Source of all values: a machine-learned model estimating the named method's output, not calculations or measurements. Some random noise has been added.

Within ML-r2SCAN, the energy of segregation (dopant at the optimal interface site minus dopant in the semiconductor) for the Ga_Ge substitutional defect at the interface that Ge(001) forms with NiGe (MnP type) (remark: an idealized interface) comes to about -0.3 eV.
Using ML-HSE06, we find that the binding energy (energy released when two neutral defects form a neutral pair) for the Re_Ca substitutional defect as a nearest neighbour of substitutional C on the F site in fluorite CaF2 is about 8.1 eV.
We consider an interface holding 7.5e14 Cr atoms per square centimetre between Ni(001) and LiF(110) (rock salt structure) (remark: not checked against measurements), for which the ML-r2SCAN relaxed separation work is about 1.0 J/m².
Within ML-r2SCAN, the interface segregation energy for substitutional Bi at the Ge(110) face beneath a layer of TaSi2 (remark: an idealized interface) comes to -1.2 eV.
Note on Ni on the Si sublattice directly beside the H_Si substitutional defect in silicon: binding energy (energy released when two neutral defects form a neutral pair) with ML-HSE06 is 1.4 eV.
Entry for substitutional Bi in the interfacial region of Zn (hcp)/SiGe(110) (remark: an idealized interface): ML-r2SCAN bulk-to-interface segregation energy = -1.5 eV.
If you need the binding energy for fluorite CaF2 with Bi substituting for F sitting right next to the W_Ca substitutional defect (remark: all defects neutral), ML-HSE06 gives 5.97 eV.
For a complex of the C interstitial and Sc substituting for Ge at nearest-neighbour separation in SiGe, ordered as zinc blende (the real alloy is random), we find the ML-HSE06 binding energy (neutral pair relative to its separate neutral parts, positive if bound) to be about 2.45 eV.
